Output of a DFT surrogate for possibly hypothetical materials

Nb2W5Mo5 [C2/m, No. 12] | ML-r2SCAN | plasma frequency: 6.54 eV
Hf3Cr5 [Cmcm, No. 63] | ML-r2SCAN | rigidity modulus: 53 GPa